Values estimated by a neural network for real and hypothetical materials (not simulated directly).

La<sub>3</sub>YO<sub>6</sub> (P6<sub>3</sub>/mmc) | ML-hybrid DFT (HSE06) | static dielectric constant 17.8
Ge<sub>3</sub>Bi<sub>12</sub>Te<sub>21</sub>S (P-1) | ML-r²SCAN and r²SCAN+rVV10 | static dielectric constant 57.0
Al<sub>4</sub>CdP<sub>4</sub>Te (Cm) | ML-r²SCANh | static dielectric constant 9.9
GaZnAgSe<sub>3</sub> (Cm) | ML-r²SCAN and r²SCAN+rVV10 | static dielectric constant 10.3
GaFeLa<sub>3</sub>S<sub>7</sub> (P6<sub>3</sub>) | ML-r²SCAN and HSE06 | static dielectric constant 18.1
CoNaF<sub>6</sub> (P2<sub>1</sub>/m) | ML-r²SCAN+U+rVV10 and HSE06 | static dielectric constant 5.62
Sr<sub>3</sub>K<sub>2</sub>CsH<sub>6</sub>F<sub>3</sub> (P-43n) | ML-r²SCAN and HSE06 | static dielectric constant 8.7
TiBaSN<sub>4</sub> (Pca2<sub>1</sub>) | ML-hybrid DFT (HSE06) | static dielectric constant 14.3
ZrBa<sub>5</sub>N<sub>4</sub>F<sub>2</sub> (Amm2) | ML-DFT (r2SCAN) | static dielectric constant 21.7
Lu<sub>5</sub>O<sub>9</sub>Sb (Cmc2<sub>1</sub>) | ML-DFT (r2SCAN) | static dielectric constant 15.3
PtGeS<sub>4</sub> (C2/m) | ML-r²SCAN and r²SCAN+rVV10 | static dielectric constant 13.6
CaSrNaGeN<sub>3</sub> (C2/c) | ML-r²SCANh | static dielectric constant 15.7
MoPb<sub>2</sub>O<sub>4</sub> (Pbam) | ML-r²SCANh | static dielectric constant 26.6
TiMgCuNaO<sub>4</sub> (P2<sub>1</sub>/m) | ML-r²SCAN+U and HSE06 | static dielectric constant 19.7
BeSi<sub>2</sub>Sb<sub>2</sub> (P1) | ML-r²SCAN+rVV10 | static dielectric constant 13.8
HfGe<sub>7</sub>O<sub>16</sub> (Immm) | ML-hybrid DFT (HSE06) | static dielectric constant 16.3
SrHgSb4F24 (P-1) | ML-r²SCAN+rVV10 and HSE06 | static dielectric constant 5.80
Tc<sub>2</sub>InNdO<sub>7</sub> (Fd-3m) | ML-PBE0 | static dielectric constant 20.8
Na9Ag3O2F8 (Cc) | ML-DFT (r2SCAN) | static dielectric constant 7.3
cesium tetrafluoroantimonate(III) (Pbam) | ML-hybrid DFT (HSE06) | static dielectric constant 8.4
WIn<sub>2</sub>O<sub>6</sub> (P2/c) | ML-DFT (r2SCAN) | static dielectric constant 22.0
ZnBe<sub>2</sub>Se<sub>3</sub> (Imm2) | ML-r²SCAN and r²SCAN+rVV10 | static dielectric constant 8.3
KBrF (I4/mmm) | ML-r²SCAN and r²SCAN+rVV10 | static dielectric constant 7.8
ScTm<sub>3</sub>S<sub>6</sub> (Ia-3) | ML-r²SCAN and r²SCAN+rVV10 | static dielectric constant 13.4